These calculated values have been blurred a little, so none is exact

approximate HSE06 gives the Ti_Si-V_C complex in 4H-SiC in P63mc a transition level above valence band (-1/-2) of 2.84 eV.
approximate HSE06 predicts that a complex of a beryllium atom occupying an aluminum site and a hydrogen atom at an interstitial site in wurtzite AlN in P63mc has a 0/-2 thermodynamic level (from VBM) of 4.46 eV.
approximate HSE06 predicts that a complex of the N monovacancy and one C atom in place of a host N atom at nearest-neighbour separation in bulk hexagonal BN (remark: C_N–v_N(0) has rearranged away from the named sites; C_N–v_N(-1) has rearranged away from the named sites) has a transition level below conduction band (0/-1) of 0.6 eV.
approximate HSE06 gives the Ti-on-Hf substitution immediately neighbouring the N_O substitutional defect in monoclinic HfO2 (remark: the host may rearrange around N_O–Ti_Hf(+5); N_O(+5) may not be converged) an energy released by the reaction N_O(+5) + Ti_Hf(0) → N_O–Ti_Hf(+5) of 1.05 eV.